crystal  method  remark  n-type SBH [eV]
MoTe₂ monolayer on a TaSe₂ electrode  ML-r²SCAN+rVV10 with HSE06 band edges  this method failed a lab check  1.37
h-BN monolayer on a NbSe₂ electrode  ML-r²SCAN+rVV10 with HSE06 band edges  this method failed a lab check  3.99
ZrS₃ monolayer on a ZrSiS electrode  ML-r²SCAN+rVV10 with HSE06 band edges  this method failed a lab check  0.24
TiS₃ monolayer on a Cu(111) electrode  ML-r²SCAN+rVV10 with HSE06 band edges  this method failed a lab check  0.19
PdS₂ monolayer on a V(100) electrode  ML-r²SCAN+rVV10 with HSE06 band edges  this method failed a lab check  1.43
PbI₂ monolayer on a HfSiS electrode  ML-r²SCAN+rVV10 with HSE06 band edges  this method failed a lab check  0.48
arsenene monolayer on a Pb(111) electrode  ML-r²SCAN+rVV10 with HSE06 band edges  this method failed a lab check  0.59
monolayer GaSe on PtTe2  ML-r²SCAN+rVV10 with HSE06 band edges  this method failed a lab check  0.98
monolayer InSe on Tl(0001)  ML-r²SCAN+rVV10 with HSE06 band edges  this method failed a lab check  0.04
SnS₂ monolayer on a RuAl(110) electrode  ML-r²SCAN+rVV10 with HSE06 band edges  this method failed a lab check  0.77
monolayer WSi2N4 on NiAl(110)  ML-r²SCAN+rVV10 with HSE06 band edges  this method failed a lab check  1.64
Bi₂Se₃ monolayer on a Zn(0001) electrode  ML-r²SCAN+rVV10 with HSE06 band edges  this method failed a lab check  -0.78
GaS monolayer on a NiSi₂(110) electrode  ML-r²SCAN+rVV10 with HSE06 band edges  this method failed a lab check  1.08
monolayer ZrS3 on Ti2CCl2  ML-r²SCAN+rVV10 with HSE06 band edges  this method failed a lab check  0.23
GaTe monolayer on a CoSi₂(111) electrode  ML-r²SCAN+rVV10 with HSE06 band edges  this method failed a lab check  1.27
monolayer SnO on Nb(110)  ML-r²SCAN+rVV10 with HSE06 band edges  this method failed a lab check  1.61
MoSi₂N₄ monolayer on a HfN(100) electrode  ML-r²SCAN+rVV10 with HSE06 band edges  this method failed a lab check  -0.15
monolayer BiOBr on Pd(110)  ML-r²SCAN+rVV10 with HSE06 band edges  this method failed a lab check  -0.22
monolayer α-In2Se3 (tetrahedral In down) on VTe2  ML-r²SCAN+rVV10 with HSE06 band edges  this method failed a lab check  0.87
SnS₂ monolayer on a Ni(111) electrode  ML-r²SCAN+rVV10 with HSE06 band edges  this method failed a lab check  0.33
Bi₂Te₃ monolayer on a Pb(111) electrode  ML-r²SCAN+rVV10 with HSE06 band edges  this method failed a lab check  -0.76
α-In₂Se₃ monolayer (octahedral In down) on a TiN(100) electrode  ML-r²SCAN+rVV10 with HSE06 band edges  this method failed a lab check  -0.55
monolayer ZrNCl on Ta2Se  ML-r²SCAN+rVV10 with HSE06 band edges  this method failed a lab check  0.16
PtS₂ monolayer on a 1T-TaS₂ electrode  ML-r²SCAN+rVV10 with HSE06 band edges  this method failed a lab check  0.96
PdSe₂ monolayer on a Re(0001) electrode  ML-r²SCAN+rVV10 with HSE06 band edges  this method failed a lab check  1.14
ZrNCl monolayer on a Ti(10-11) electrode  ML-r²SCAN+rVV10 with HSE06 band edges  this method failed a lab check  -0.27
ZrSe₃ monolayer on a Co(10-10) electrode  ML-r²SCAN+rVV10 with HSE06 band edges  this method failed a lab check  0.22
PtSe₂ monolayer on a TaC(100) electrode  ML-r²SCAN+rVV10 with HSE06 band edges  this method failed a lab check  0.58
MoSi₂N₄ monolayer on a Cu(100) electrode  ML-r²SCAN+rVV10 with HSE06 band edges  this method failed a lab check  0.13
monolayer ZrNCl on Bi(0001)  ML-r²SCAN+rVV10 with HSE06 band edges  this method failed a lab check  0.19
PdSe₂ monolayer on a TiSe₂ electrode  ML-r²SCAN+rVV10 with HSE06 band edges  this method failed a lab check  1.61
PtS₂ monolayer on a Ru(0001) electrode  ML-r²SCAN+rVV10 with HSE06 band edges  this method failed a lab check  1.26